Estimates for ideal, clean interfaces

Q: What does surrogate r2SCAN+rVV10 give for Pm-3n Mo3Ge(100) on Fm-3m NaH(100) (remark: this method failed a lab check: work of separation)?
A: The ideal work of separation is 1.33 J/m^2.

Q: What does surrogate r2SCAN+rVV10 give for LaSe(100) on a CoGa(110) substrate?
A: The ideal work of separation is 1.74 J/m^2.

Q: What does surrogate r2SCAN+rVV10 give for CsS(011) on a MgCN<sub>2</sub>(01-12) substrate?
A: The ideal work of separation is 0.26 J/m^2.

Q: What does surrogate r2SCAN+rVV10 give for Fm-3m Co2FeAl(110) on P63/mmc Pr(0001)?
A: The ideal work of separation is 3.05 J/m^2.